A fitted model's guesses for real and hypothetical materials (not simulated directly):

amorphous Al52Mg24Sc18Nb6 oxide by ML-r2SCAN with HSE06's shift (remark: a learned potential made the glass; this method failed a lab check) -> predicted Tauc bandgap E<sub>g</sub> 4.91 eV
Pd in Co at 750 K by ML-r2SCAN meta-GGA -> free energy change per solute atom on segregation from the bulk to grain boundaries -0.31 eV
Cmcm Nb<sub>2</sub>B<sub>3</sub> (010)/P-4m2 InGaP<sub>2</sub> (100) [zincblende (110)] interface by ML-r2SCAN+rVV10 with HSE06 band edges (remark: this method failed a lab check) -> n-type SBH 1.03 eV
Rh (111) bonded to PtSi (111) by ML-r2SCAN+rVV10 (remark: this method failed a lab check) -> W<sub>sep</sub> 3.92 J m-2